Machine-learning estimates, not calculations

formula, functional, separation work [J m-2]
Ta4N5 (001) [I4/m]/yttrium tetraboride (001) [P4/mbm], ML-estimated r2SCAN+rVV10, 2.82